Estimated by a model fitted to DFT

* B₂O₃(011̄1)/Sb(0001) interface: ML-predicted r2SCAN+rVV10 (remark: this method failed a lab check: a work of adhesion's change between two substrates) work of separation (WoS) 0.19 J/m2
* V₃B₂(201) (P4/mbm) on a Sr₂NBr(101̄4) (R3̄m) substrate: ML-predicted r2SCAN+rVV10 (remark: this method failed a lab check: work of separation) work of interfacial separation 1.43 J/m2
* Pnma HfSi(110) on Fd-3m LuIr2(100): ML-predicted r2SCAN+rVV10 work of interfacial separation 3.97 J/m2
* SiC(110) (F4̄3m) on an AgTaF₆(001) (P4₂/mcm) substrate: ML-predicted r2SCAN+rVV10 work of interfacial separation 1.36 J/m2
* LaOF(100) (P4/nmm) on a HfO₂(100) (P4₂/nmc) substrate: ML-predicted r2SCAN+rVV10 work of interfacial separation 1.5 J/m2
* I4/mmm In(001) on Fm-3m KBr(100): ML-predicted r2SCAN+rVV10 (remark: this method failed a lab check: work of separation) work of interfacial separation 0.25 J/m2
* Cu(111) (Fm3̄m) on a KYS₂(101̄4) (R3̄m) substrate: ML-predicted r2SCAN+rVV10 (remark: this method failed a lab check: work of separation) work of interfacial separation 0.84 J/m2
* Pmmn Cu3Al(001) on P63/mmc SrCuAs(0001): ML-predicted r2SCAN+rVV10 (remark: this method failed a lab check: work of separation) work of interfacial separation 1.14 J/m2
* Nb₂GaC(0001) (P6₃/mmc) on a Rh(110) (Fm3̄m) substrate: ML-predicted r2SCAN+rVV10 work of interfacial separation 6.01 J/m2
* CrO₂(100) (P4₂/mnm) on a GeO₂(011̄1) (P3₁21) substrate: ML-predicted r2SCAN+rVV10 (remark: this method failed a lab check: work of separation) work of interfacial separation 1.88 J/m2
* Pt₂Te₃(0001) (R3̄m) on a TiSi₂(010) (Cmcm) substrate: ML-predicted r2SCAN+rVV10 work of interfacial separation 1.55 J/m2
* Rh(111) (Fm3̄m) on a BeO₂H₂(101) (P2₁2₁2₁) substrate: ML-predicted r2SCAN+rVV10 (remark: this method failed a lab check: work of separation) work of interfacial separation 0.63 J/m2